{"formula": "Mg5Ag4Y2", "sg": "P-1", "xc": "ML-DFT-r2SCAN", "unscreened plasma energy of free electrons [eV]": 4.0}